# Surrogate-model predictions

According to ML-r2SCAN+rVV10, hexagonal molybdenum ditelluride (0001) with a zirconium ditelluride (0001) overlayer (remark: this method failed a lab check) has a W_sep of 0.3 J/m^2.
At the ML-r2SCAN+rVV10 level, Ba2TiSi2O8 (110) with a titanium(III) oxide (01-12) overlayer (remark: this method failed a lab check) shows a W_sep of 1.4 J/m^2.
According to ML-r2SCAN+rVV10, SrMg2As2 (0001) with a diyttrium carbide (0001) overlayer, lattice match 2 (remark: this method failed a lab check) has a W_sep of 1.2 J/m^2.
According to ML-r2SCAN+rVV10, thulium (0001) with a hafnium disulfide (0001) overlayer (remark: this method failed a lab check) has a W_sep of 2.3 J/m^2.
At the ML-r2SCAN+rVV10 level, dicalcium stannide (001) with a copper indium diselenide (110) overlayer (remark: this method failed a lab check) shows a W_sep of 1.3 J/m^2.
According to ML-r2SCAN+rVV10, zinc silicate (21-31) with a scandium trialuminide (111) overlayer (remark: this method failed a lab check) has a W_sep of 1.7 J/m^2.
According to ML-r2SCAN+rVV10, lead sulfide (110) with a ruthenium aluminide (100) overlayer, lattice match 3 (remark: this method failed a lab check) has a W_sep of 3.0 J/m^2.
According to ML-r2SCAN+rVV10, gallium arsenide (100) with a hafnium digermanide (010) overlayer, lattice match 2 (remark: this method failed a lab check) has a W_sep of 2.1 J/m^2.
At the ML-r2SCAN+rVV10 level, boron (10-11) with a beryllium diphosphide (11-1) overlayer (remark: this method failed a lab check) shows a W_sep of 2.6 J/m^2.
At the ML-r2SCAN+rVV10 level, P21/c Ba2TiO4(10-1) on Pmc21 ScAlN2(010) [wurtzite (10-10)] (remark: this method failed a lab check) shows a W_sep of 1.6 J/m^2.
According to ML-r2SCAN+rVV10, P4/mbm Mo3B2(110) on Fd-3m YRh2(111) (remark: this method failed a lab check) has a W_sep of 4.4 J/m^2.
At the ML-r2SCAN+rVV10 level, hafnium carbide (100) with a magnesium (10-10) overlayer (remark: this method failed a lab check) shows a W_sep of 1.7 J/m^2.
According to ML-r2SCAN+rVV10, titanium diboride (10-11) with a tantalum tetratelluride (100) overlayer (remark: this method failed a lab check) has a W_sep of 1.1 J/m^2.
At the ML-r2SCAN+rVV10 level, R-3m LiPb(11-20) on P21/c HfO2(11-1) (remark: this method failed a lab check) shows a W_sep of 0.9 J/m^2.
At the ML-r2SCAN+rVV10 level, magnesium antimonate (101) with a PtCoO2 (01-12) overlayer (remark: this method failed a lab check) shows a W_sep of 1.4 J/m^2.
According to ML-r2SCAN+rVV10, hexagonal molybdenum ditelluride (0001) with a barium stannate (110) overlayer (remark: this method failed a lab check) has a W_sep of 0.4 J/m^2.